Surrogate-model predictions

Immm Nb3B4(101) on F-43m CdTe(110) by surrogate r²SCAN+rVV10 (remark: this method failed a lab check: work of separation) → work of separation 1.64 J/m²